Properties predicted by machine learning (not simulated directly)

- a-Al2O3–crystalline Ta3NbN4 interface: ML-r2SCAN (remark: a learned potential made the glass; this method failed a lab check) WF_eff 4.99 eV
- a-Nb37Se14Te49: ML-r²SCAN+rVV10 (remark: a learned potential made the glass) formation energy E_f -0.38 eV/atom
- HfS2 monolayer on an Ag(110) electrode: ML-r²SCAN+rVV10 with HSE06 band edges (remark: this method failed a lab check) electron Schottky barrier 0.23 eV
- ZnS(001)/TaIr3 interface: ML-r2SCAN energy per unit interface area 1.69 J/m2
- CaAu2Ag(110) (#225): ML-PBEsol work function φ 3.58 eV
- CrC3N3H6S6 (#148), N interstitial: ML-r²SCAN with HSE06 band edges (remark: further charges may be stable) E(0/-) - E_VBM 1.79 eV
- LaCoN (C2/m): ML-r2SCAN B0 109 GPa
- FeRh(100) contact to cubic ZnS(100), coincidence cell 2: ML-r²SCAN+rVV10 with HSE06 band edges (remark: this method failed a lab check) electron Schottky barrier 1.78 eV
- MgAu(110)/Mo2GaC(0001) interface: ML-r²SCAN+rVV10 (remark: this method failed a lab check) work per unit area to separate the interface into two free surfaces 3.26 J/m2
- amorphous Si44Al29Ge27 oxide: ML-r2SCAN (remark: a learned potential made the glass) ε(0) 5.26
- β-Al0.75In0.25GaO3/β-Al1.5Ga0.5O3 on β-Al0.75In0.5Ga0.75O3(010): an ML model of a dielectric-dependent hybrid+SOC (remark: this method failed a lab check) barrier height for electrons going from the first layer to the second layer 0.87 eV
- AlN(10-10)/YC2 interface: ML-r2SCAN energy per unit interface area 1.64 J/m2
- B19Ge8Ni73 amorphous alloy: ML-r2SCAN (remark: a learned potential made the glass; the modulus is about 15% above a fully relaxed glass's) modulus of elasticity in tension 126 GPa
- Ba8RhCuAu2 (P-1): ML-r2SCAN room-temperature resistivity 80 μΩ cm
- Zn0.25Mg0.75S/Si0.5Ge0.5 on Si(001): ML-HSE06+SOC (remark: this method failed a lab check) barrier height for holes going from the first layer to the second layer -2.26 eV
- Ta (Im-3m), dilute Ba solute: ML-r2SCAN ΔH_sol (elemental solute reference) 5.01 eV
- ordered Hf1.5Zr0.5Zn2Fe2Ni (#115): ML-r2SCAN shear modulus 46.8 GPa
- ordered Cs0.5Rb0.5ICl2 (#5): ML-r²SCAN+rVV10 ΔEf -1.28 eV/atom
- R-3m Ti5Al2C3(0001) on P21/c LaSbO4(100): ML-r²SCAN+rVV10 with HSE06 band edges (remark: this method failed a lab check) electron Schottky barrier 0.52 eV
- In0.3125Ga0.6875As0.5625P0.4375/In0.3125Al0.1875Ga0.5P on GaAs(110): ML-HSE06+SOC (remark: this method failed a lab check) barrier height for holes going from the first layer to the second layer 0.41 eV
- Tm3B5O12 (#53), Be at the B position: ML-r²SCAN with HSE06 band edges (remark: further charges may be stable; 4f levels left out) E(0/-) - E_VBM 1.48 eV
- CrMn6P4 (#146): ML-r2SCAN room-temperature resistivity 125 μΩ cm
- MnSb6Te9As2S6 (#5): ML-r²SCAN+rVV10 and HSE06 ion-clamped dielectric constant 16.1
- TiAl(101)/KBr(001): ML-r²SCAN+rVV10 (remark: this method failed a lab check) reversible work per unit area to separate the interface into two free surfaces 0.38 J/m2